Estimates for ideal, clean interfaces

Calculations on Fm-3m Ir2P(100) on I-4 ZnIn2Se4(001) with ML-estimated r2SCAN+rVV10 (remark: this method failed a lab check: work of separation) yield a W_sep of 2.3 J/m^2. With ML-estimated r2SCAN+rVV10, we obtain for Fm-3m Au(100) on P42/nmc Zn3P2(001) (remark: this method failed a lab check: work of separation) a W_sep of 1.4 J/m^2.